Predictions of a model fitted to DFT for possibly hypothetical materials (not simulated directly)

ML-HSE06 + spin-orbit coupling run on In0.125Al0.5625Ga0.3125N/GaN heterojunction, coherently strained to (0001)-oriented Al0.625Ga0.375N (remark: this method failed a lab check) finished: conduction band offset of GaN with respect to In0.125Al0.5625Ga0.3125N = -0.21 eV
ML-r²SCAN with HSE06 band edges run on CsVB2O6 (space group #31), native B interstitial (B_i), in the growth that favours it most (remark: further charges may be stable) finished: defect formation energy at mid-gap = 0.55 eV
ML-r2SCAN run on ScTi3Nb3P2C2 (space group #166) finished: intrinsic resistivity at 300 K = 44.4 uOhm cm
ML-r2SCAN run on Ca3Y6Mg4F2 (space group #87) finished: ΔEf = -0.73 eV per atom
an ML model of a dielectric-dependent hybrid + spin-orbit coupling run on KNbO3/Ba0.5Sr0.5Zr0.75Sn0.25O3 heterojunction, coherently strained to (001)-oriented PbHfO3 (remark: this method failed a lab check) finished: valence band offset of KNbO3 with respect to Ba0.5Sr0.5Zr0.75Sn0.25O3 = 0.76 eV
an ML model of a calculation of effective masses (r²SCAN on HSE06's structure, without spin-orbit coupling) run on AlP3O9 (space group #165) finished: average hole effective mass = 4.1 m₀
ML-r2SCAN run on Sc-doped W at 900 K finished: intergranular segregation free energy = -0.69 eV
ML-r²SCAN with HSE06 band edges run on TiRh3/ZnSe(001) Schottky junction (remark: this method failed a lab check) finished: Schottky barrier height for electrons = 1.16 eV